# Predictions of a model fitted to DFT for possibly hypothetical materials

Crystal  Space group  System  Theory  Remark  Result
Mg$_4$B$_6$O$_{12}$S  I$\bar{4}$3m  -  ML-r2SCAN meta-GGA  -  ε$_{elec}$ from r2SCAN 2.9
Pt13B6  C2/m  -  ML-r2SCAN meta-GGA  -  E$_{form}$ -0.2 eV/atom
Li4BaP2  R-3m  -  ML-r2SCAN meta-GGA  -  hole effective mass m$_h$* 0.7 m0
rutile IrO$_2$(100)/orthorhombic Ge$_2$ON$_2$(010)  -  -  ML-r2SCAN+rVV10  this method failed a lab check  work of interfacial separation 2.3 J m⁻²
amorphous Mo$_{0.87}$Co$_{0.13}$  -  -  ML-r2SCAN meta-GGA  a learned potential made the glass  formation energy per atom 0.3 eV/atom
Ti$_4$MnFe$_3$CN$_6$  P$\bar{4}$3m  -  ML-r2SCAN meta-GGA  -  E$_{form}$ -1.0 eV/atom
Sc$_4$N$_5$ (0001)  P6$_3$/mmc  -  ML-GGA-PBEsol  -  work function Φ 5.2 eV
Sr4Pd3O10  #42  samarium substituting for palladium  ML-r2SCAN with HSE06 band edges  further charges may be stable; 4f levels left out  (0/−) charge transition level above the VBM 0.4 eV
PbHfO₃–BiY₀.₅Al₀.₅O₃ heterointerface, (001) orientation, at the in-plane lattice constant of BiScO₃  -  -  an ML model of a dielectric-dependent hybrid + SOC  this method failed a lab check  hole barrier from PbHfO$_3$ into BiAl$_{0.5}$Y$_{0.5}$O$_3$ 0.3 eV
Pt with Sr in solid solution (550 K)  -  -  ML-r2SCAN meta-GGA  -  intergranular segregation free energy -1.5 eV
crystalline Mo3ZnN4 on amorphous HfSiO4 with 7 O/nm² between them  -  -  ML-r2SCAN meta-GGA  a learned potential made the glass; this method failed a lab check  effective work function 5.6 eV
MgP$_2$  Pna2$_1$  -  ML-r2SCANh  -  ε$_s$ 8